Machine-learning estimates for possibly hypothetical materials (not calculations):

ML-HSE06 run on BiNa2O3 (Pnn2) finished: estimated Eg^dir (with SOC) = 2.06 eV
ML-HSE06 run on RbSbHf2S6 (C2/c) finished: estimated Eg^dir (with SOC) = 2.61 eV
ML-r²SCAN run on CdI2O4 (I4_1/a) finished: estimated Eg^dir (with SOC) = 2.48 eV
ML-r²SCAN run on MgRaF4 (Cmc2_1) finished: estimated Eg^dir (with SOC) = 7.45 eV
ML-HSE06 run on C21H30AuF6Ta (R3) finished: estimated Eg^dir (with SOC) = 4.45 eV
ML-r2SCAN+rVV10 run on Sn2BaK2Se4 (C2/m) finished: estimated Eg^dir (with SOC) = 0.99 eV
ML-HSE06 run on Ta2GeSb2O11 (Cmcm) finished: estimated Eg^dir (with SOC) = 3.35 eV
ML-r²SCAN run on LiTaS3 (Iba2) finished: estimated Eg^dir (with SOC) = 1.11 eV
ML-r²SCAN run on Mn2IF3 (Cmcm) finished: estimated Eg^dir (with SOC) = 3.10 eV
ML-HSE06 run on CdSr2Ba3Te6 (C2/m) finished: estimated Eg^dir (with SOC) = 2.05 eV
ML-HSE06 run on Bi2Mg2S5 (C2/m) finished: estimated Eg^dir (with SOC) = 1.60 eV
ML-r2SCAN+rVV10 run on SbF5 (antimony pentafluoride) (Pnma) finished: estimated Eg^dir (with SOC) = 4.98 eV